Crystal; Space group; System; Functional; Remark; Result
a-Si-Li-O (cation ratio Si:Li = 69:31); -; -; ML-r2SCAN with HSE06's shift; "a learned potential made the glass; this method failed a lab check"; predicted Tauc band gap 6.88 eV
TeBrF₃; Cc; -; ML-r2SCAN+rVV10; -; CBM effective mass 1.66 m0
NaCl(001) with a Co(0001) overlayer; -; -; ML-r2SCAN+rVV10; this method failed a lab check; work of separation (WoS) 0.43 J m⁻²
film of Nd₀.₇Ta₀.₃O₁.₈ on 4H-SiC; -; -; ML-r2SCAN with hybrid band edges; "a learned potential made the glass; this method failed a lab check; 4f levels left out"; electron injection barrier 0.24 eV
interface of β-AlGaO₃ with β-Al₀.₂₅In₀.₅Ga₁.₂₅O₃, strained to β-Al₁.₂₅Ga₀.₇₅O₃ (2̄01); -; -; an ML model of a dielectric-dependent hybrid + spin-orbit coupling; this method failed a lab check; valence band offset (β-AlGaO₃ relative to β-Al₀.₂₅In₀.₅Ga₁.₂₅O₃) -0.64 eV
LiGeBO4; I-4; N on O's site; ML-DD-RSH-CAM; further charges may be stable; (0/-1) acceptor level above the valence band 5.48 eV
Ca2HgZn2Se5; I-4m2; -; ML-DFT-HSE06; -; high-frequency dielectric constant ε_∞ 5.61
Al(111)/ML Bi₂Se₃ junction; -; -; ML-r2SCAN+rVV10 with HSE06 band edges; this method failed a lab check; Schottky barrier height for electrons -0.86 eV
amorphous Ta59Fe41 oxide; -; -; ML-DFT-r2SCAN; a learned potential made the glass; static dielectric constant ε_0 17.8
film of Zr₀.₈Dy₀.₂O₁.₉ on SiGe₃; -; -; ML-r2SCAN with hybrid band edges; "a learned potential made the glass; this method failed a lab check; 4f levels left out"; electron injection barrier 1.95 eV
I41/amd YSi2(101) on Pn-3m Cu2O(110); -; -; ML-r2SCAN+rVV10 with HSE06 band edges; this method failed a lab check; Schottky barrier height for electrons 0.75 eV
Pd₉NbTa₂; P4/mmm; neutral tantalum vacancy (V(Ta)), tantalum chemical potential at its upper limit; ML-DFT-r2SCAN; -; formation energy E_f 0.14 eV
Ga₄Pd₆Sr; P6̄m2; -; ML-DFT-r2SCAN; -; elastic shear modulus 43.7 GPa
MgS0.625Te0.375/AlAs0.3125P0.375Sb0.3125 on GaAs0.6875Sb0.3125(110); -; -; ML-HSE06 + spin-orbit coupling; this method failed a lab check; conduction band offset (AlAs₀.₃₁₂₅P₀.₃₇₅Sb₀.₃₁₂₅ relative to MgS₀.₆₂₅Te₀.₃₇₅) -0.26 eV
crystalline Nb₃HfN₄ gate electrode on ZrO₂; -; -; ML-DFT-r2SCAN; a learned potential made the glass; work of separation W_sep without relaxation 2.34 J m⁻²
LaRhPtP; P4/nmm; (101) surface; ML-DFT-r2SCAN; -; adsorption energy E_ads of S at the r2SCAN level -2.24 eV
(001)-oriented ZnCuPt₂ surface; Pnma; -; ML-DFT-r2SCAN; -; work function φ 4.96 eV
ZnCO3; R-3; Zn migration by the vacancy mechanism, charge: 2, path: the easiest; ML-r2SCAN on a learned potential's paths; -; barrier height for migration 0.96 eV
Li₈As₂Po; Immm; temperature: 300; ML-r2SCAN+rVV10; -; κ_L (avg., isotopically pure, 300 K, r2SCAN-BTE) 2.14 W/m·K
Sn₃Al₈Mn₅; Pm3̄m; -; ML-DFT-r2SCAN; -; formation enthalpy -0.07 eV/atom
a-Sc-Sr-O (cation ratio Sc:Sr = 88:12); -; -; ML-DFT-HSE06; a learned potential made the glass; predicted electronic gap counting tail states 4.94 eV
(111)-oriented Ca₂CdB₂O₆ surface; C2/m; from the bulk band edges; ML-DFT-r2SCAN; -; IP 5.84 eV
interface of AlP with In₀.₁₈₇₅Al₀.₁₈₇₅Ga₀.₆₂₅P, strained to GaP (001); -; -; ML-HSE06 + spin-orbit coupling; this method failed a lab check; valence band offset (AlP relative to In₀.₁₈₇₅Al₀.₁₈₇₅Ga₀.₆₂₅P) -0.57 eV
Pa-3 MgTe2(100) on P63mc CdSe(10-10); -; -; ML-r2SCAN+rVV10 with HSE06 band edges; -; valence band offset (MgTe₂ relative to CdSe) 0.55 eV
CaSO₄; Cmcm; yttrium replacing calcium (Y(Ca)); ML-DD-RSH-CAM; further charges may be stable; (+1/0) donor level above the valence band 7.60 eV
monolayer BiOBr on Cd(10-10); -; -; ML-r2SCAN+rVV10; -; ideal work of separation (unrelaxed) 0.28 J m⁻²
cubic TiC(100) deposited on tetragonal Ba₂OTe(001); -; -; ML-r2SCAN+rVV10 with HSE06 band edges; this method failed a lab check; Schottky barrier height for electrons 1.51 eV
interface of β-Al₀.₅In₀.₂₅Ga₁.₂₅O₃ with β-Al₀.₇₅In₀.₂₅GaO₃, strained to β-Al₀.₅Ga₁.₅O₃ (010); -; -; an ML model of a dielectric-dependent hybrid + spin-orbit coupling; this method failed a lab check; conduction band offset (β-Al₀.₇₅In₀.₂₅GaO₃ relative to β-Al₀.₅In₀.₂₅Ga₁.₂₅O₃) 0.30 eV
BiAg₄₇S₂₄; Amm2; -; ML-DFT-r2SCAN; -; κ_L (avg., isotopically pure, 300 K, r2SCAN-BTE) 0.314 W/m·K
interface of In₀.₅Al₀.₅As₀.₅₆₂₅P₀.₄₃₇₅ with InAlP (In fraction 0.875), strained to GaAs (001); -; -; ML-HSE06 + spin-orbit coupling; this method failed a lab check; conduction band offset (In₀.₈₇₅Al₀.₁₂₅P relative to In₀.₅Al₀.₅As₀.₅₆₂₅P₀.₄₃₇₅) -0.23 eV
InTlTeSe₄; I4̄; tellurium on the indium site (Te(In)); ML-DFT-HSE06; further charges may be stable; (+1/0) donor level above the valence band 0.91 eV
Y2In on CdZnTe2(001); -; -; ML-DFT-r2SCAN; -; interfacial energy -1.18 J m⁻²